Estimated by a model fitted to DFT

crystal  system  theory  binding energy (positive if they attract) (Fermi level at the conduction band's bottom) [eV]
zinc-blende indium phosphide  indium-site sodium next to phosphorus-site fluorine (NaIn–FP)  ML-HSE06  1.57